Machine-learning estimates, not calculations

Pd(111) on ZnTiO3(10−14) (ilmenite structure) was studied in estimated r2SCAN+rVV10 (remark: this method failed a lab check: a work of adhesion's change between two substrates), where its work of separation equals 1.2 J/m².

Within estimated r2SCAN+rVV10, a film of cubic Pt(110) on rhombohedral Ni<sub>3</sub>C(10-14) is found to have a work of separation of 4.3 J/m².